ML-HSE06+SOC predicts that the In₀.₁₂₅Al₀.₅Ga₀.₃₇₅As/Hg₀.₄₃₇₅Zn₀.₂₅Mg₀.₃₁₂₅S₀.₆₈₇₅Te₀.₃₁₂₅ heterojunction, coherently strained to (110)-oriented In₀.₈₇₅Al₀.₁₂₅P (remark: this method failed a lab check) has a valence-band offset (first layer minus the second layer) of 0.35 eV. ML-HSE06+SOC predicts that the Al₀.₅₆₂₅Ga₀.₄₃₇₅As₀.₇₅P₀.₂₅/Al₀.₆₈₇₅Ga₀.₃₁₂₅As₀.₇₅P₀.₂₅ heterojunction, coherently strained to (001)-oriented InP (remark: this method failed a lab check) has a valence-band offset (first layer minus the second layer) of 0.07 eV. ML-HSE06+SOC predicts that GaAs/In0.6875Ga0.3125As0.0625P0.9375 on InP(001) (remark: this method failed a lab check) has a valence-band offset (first layer minus the second layer) of 0.46 eV. ML-HSE06+SOC gives the In₀.₅Ga₀.₅As₀.₇₅Sb₀.₂₅/In₀.₃₁₂₅Al₀.₆₂₅Ga₀.₀₆₂₅As heterojunction, coherently strained to (110)-oriented In₀.₃₇₅Ga₀.₆₂₅As (remark: this method failed a lab check) a valence-band offset (first layer minus the second layer) of 0.73 eV. ML-HSE06+SOC predicts that the CdS/GaAs₀.₆₈₇₅Sb₀.₃₁₂₅ heterojunction, coherently strained to (110)-oriented GaAs (remark: this method failed a lab check) has a valence-band offset (first layer minus the second layer) of -1.78 eV. ML-HSE06+SOC gives the CdSe/AlSb heterojunction, coherently strained to (001)-oriented Zn₀.₃₇₅Cd₀.₆₂₅Se (remark: this method failed a lab check) a valence-band offset (first layer minus the second layer) of -1.27 eV. ML-HSE06+SOC predicts that the In₀.₄₃₇₅Ga₀.₅₆₂₅As/Al₀.₅₆₂₅Ga₀.₄₃₇₅As₀.₆₈₇₅Sb₀.₃₁₂₅ heterojunction, coherently strained to (110)-oriented Ge (remark: this method failed a lab check) has a valence-band offset (first layer minus the second layer) of -0.03 eV. ML-HSE06+SOC predicts that the In₀.₅₆₂₅Al₀.₁₈₇₅Ga₀.₂₅As/In₀.₁₂₅Al₀.₆₂₅Ga₀.₂₅As₀.₅Sb₀.₅ heterojunction, coherently strained to (001)-oriented In₀.₃₇₅Al₀.₆₂₅As (remark: this method failed a lab check) has a valence-band offset (first layer minus the second layer) of -0.30 eV.